Surrogate-model predictions for materials that may not exist (not first-principles results).

[ML-r2SCAN meta-GGA] NiFe₄Nb₂Y (space group R3m, #160): formation energy = -0.01 eV per atom
[ML-r²SCAN+rVV10 with HSE06 band edges] HfRu(110) (Pm3̄m) deposited on LiCl(100) (Fm3̄m), lattice match 2 (remark: this method failed a lab check): electron barrier = 3.04 eV
[ML-r²SCAN+rVV10] Mo(110) contact to 1L GeSe: unrelaxed work of separation = 4.15 J/m²
[ML-r2SCAN meta-GGA] MnCr₂Mo₃B₄ (space group Amm2, #38): shear modulus = 198 GPa
[ML-r²SCAN on a learned potential's paths] Na2O (space group Fm-3m), Na migration by the interstitial mechanism, charge: 1, path: the easiest: migration barrier = 0.37 eV
[ML-r²SCAN+U+rVV10] CsKMn2Cl6 (space group C2/c): mean electron effective mass = 0.84 electron masses
[ML-r²SCAN+rVV10 with HSE06 band edges] I41md TaP(001) on P-3m1 HfS2(0001) (remark: this method failed a lab check): electron barrier = 0.25 eV
[an ML model of the study of adsorption in HSE06+D4 (starting from r²SCAN+rVV10's structures)] Ir₃Mn(210) slab (space group Pm3̄m, #221): adsorption energy of CO by HSE06+D4 = -2.42 eV
[ML-r²SCAN+rVV10] IrTe₂ contact to 1L PtSe₂: unrelaxed work of separation = 0.38 J/m²
[ML-r2SCAN meta-GGA] TiCdAg₂S₄ (space group R3m, #160): electronic permittivity by r2SCAN = 9.7
[ML-GGA-PBEsol] Ga₂Au₅PtCs (space group P4/mmm, #123): shear modulus = 19.5 GPa
[ML-r2SCAN meta-GGA] In₃Ti₁₀Si₁₆C (space group P4/nmm, #129): resistivity at 300 K = 31.0 μΩ cm
[an ML model of the study of a defect (r²SCAN, against HSE06's band edges, with one trapped carrier's self-interaction removed)] Sn₂Ra₃Te₆ (space group R3̄c, #167), hydrogen in an interstitial position (Hᵢ) (remark: further charges may be stable): defect's formation energy in mid-gap, under the growth that favours it = 1.40 eV
[ML-r2SCAN meta-GGA] Pd₄Al₂TiCa₂ (space group I4̄m2, #119): formation energy = -0.71 eV per atom
[ML-r²SCAN+rVV10 with HSE06 band edges] P-3m1 Ac2O3(0001) on P-3m1 Sm2O2S(01-11) (remark: 4f levels left out): valence offset (film less substrate) = -0.81 eV
[ML-HSE06 hybrid DFT] Te₂SeO₇ (space group Pmn2₁, #31), iridium substituting for tellurium (IrTe) (remark: further charges may be stable): transition level above valence band (0/-1) = 1.54 eV
[ML-r2SCAN meta-GGA] Ca4Sm2Sb6Pd3 (space group P63/mmc): shear modulus = 28.7 GPa
[ML-r2SCAN meta-GGA] amorphous Nb78Te22 oxide (remark: a learned potential made the glass): static dielectric constant = 25.4
[an ML model of a dielectric-dependent hybrid with spin–orbit coupling] interface of Ca₀.₅Pb₀.₅HfO₃ with KTa₀.₂₅Nb₀.₇₅O₃, strained to La₀.₅Bi₀.₅Al₀.₂₅Sc₀.₇₅O₃ (001) (remark: this method failed a lab check): electron barrier from the first layer into the second = -2.35 eV
[ML-HSE06 with spin–orbit coupling] AlSb/Al0.25Ga0.75Sb on GaP(110) (remark: this method failed a lab check): electron barrier from the first layer into the second = 0.25 eV
[ML-r²SCAN with HSE06 band edges] AlGaN₂(101̄0) contacted by CoSi (remark: this method failed a lab check): electron barrier = 1.64 eV
[ML-RPBE] YCo(010) slab (space group Cmcm, #63): work function = 2.92 eV
[ML-r²SCAN with HSE06 band edges] U₃CdRb₄O₁₂ (space group Im3̄m, #229), cadmium-on-rubidium antisite (CdRb), in the growth that favours it most (remark: further charges may be stable): formation energy with Fermi level in mid gap = 0.70 eV
[ML-r2SCAN meta-GGA] Rh₂Y₇Se₂ (space group Imm2, #44): bulk modulus = 69 GPa
[ML-r²SCAN+rVV10 with HSE06 band edges] I41/a NbO2(100) on Pmn21 Cu2ZnSiS4(010): valence offset (film less substrate) = 0.45 eV
[ML-r²SCAN with HSE06 band edges] Ag3NbSO3 (space group R3c), Ag vacancy (remark: further charges may be stable): transition level above valence band (+1/0) = 0.23 eV
[ML-r²SCAN+rVV10 with HSE06 band edges] NiAl(110) contact to 1L SnO (remark: this method failed a lab check): electron barrier = 1.41 eV
[ML-r²SCAN+rVV10] a-Al₀.₉₃K₀.₀₇O₀.₄₉₂N₀.₆₂₆ (remark: a learned potential made the glass): formation energy = -2.06 eV/atom
[ML-r²SCAN+rVV10] a-Si₀.₅₅Hf₀.₄₅O₁.₂₆₃N₀.₄₉₁ (remark: a learned potential made the glass): formation energy = -2.68 eV/atom
[an ML model of a dielectric-dependent hybrid with spin–orbit coupling] interface of KNbO₃ with BaGeO₃, strained to NdGaO₃ (001) (remark: this method failed a lab check): hole barrier from the first layer into the second = -0.28 eV
[ML-r2SCAN meta-GGA] NbLiSeO₆(112̄2) slab (space group P312, #149), from the bulk band edges: ionization potential = 8.20 eV
[ML-r²SCAN with HSE06 band edges] Rh₃Pa₃Sb₄ (space group I4̄3d, #220), sulfur substituting for antimony (SSb) (remark: further charges may be stable): transition level above valence band (+1/0) = 0.64 eV